| compound | theory | remark | density [g/cm³] |
|---|---|---|---|
| amorphous Ga69Bi24As7 oxide | ML-r2SCAN+rVV10 | a learned potential made the glass | 6.06 |
| amorphous Sr34Ge33Zn18Sn15 oxide | ML-r2SCAN+rVV10 | a learned potential made the glass | 4.98 |
| amorphous Al–Ta–O–N (26.8 at.% Al, 13.2 at.% Ta, 33.6 at.% O and 26.4 at.% N) | ML-r2SCAN+rVV10 | a learned potential made the glass | 5.76 |
| amorphous Nb27Ti27Ba25Ta21 oxide | ML-r2SCAN+rVV10 | a learned potential made the glass | 5.37 |
| amorphous GaAsSeS (atomic ratio Ga:As:Se:S = 44:9:13:34) | ML-r2SCAN+rVV10 | a learned potential made the glass | 4.17 |
| amorphous MoTiSi (atomic ratio Mo:Ti:Si = 77:9:14) | ML-DFT (r2SCAN) | a learned potential made the glass | 8.73 |
| amorphous Pt93Ta7 oxynitride with 37% N | ML-r2SCAN+rVV10 | a learned potential made the glass | 9.38 |
| amorphous FeHfP (atomic ratio Fe:Hf:P = 64:13:23) | ML-DFT (r2SCAN) | a learned potential made the glass | 8.46 |
| amorphous AgSbSe (atomic ratio Ag:Sb:Se = 3:23:74) | ML-r2SCAN+rVV10 | a learned potential made the glass | 5.01 |
| amorphous HfNi (atomic ratio Hf:Ni = 57:43) | ML-DFT (r2SCAN) | a learned potential made the glass | 12.81 |
| amorphous Sb70Al30 oxide | ML-r2SCAN+rVV10 | a learned potential made the glass | 5.26 |
| amorphous La–Zr–O (34.4 at.% La, 4.7 at.% Zr and 60.9 at.% O) | ML-r2SCAN+rVV10 | a learned potential made the glass | 6.14 |
| amorphous In–Ti–Al–O–N (24.9 at.% In, 10.8 at.% Ti, 5.8 at.% Al, 39.7 at.% O and 18.7 at.% N) | ML-r2SCAN+rVV10 | a learned potential made the glass | 5.74 |
| amorphous CoTaB (atomic ratio Co:Ta:B = 60:28:12) | ML-DFT (r2SCAN) | a learned potential made the glass | 12.09 |
| amorphous Fe57Ba29Si8Ge6 oxide | ML-r2SCAN+rVV10 | a learned potential made the glass | 4.89 |
| amorphous Ga58W22Ge20 oxide | ML-r2SCAN+rVV10 | a learned potential made the glass | 5.05 |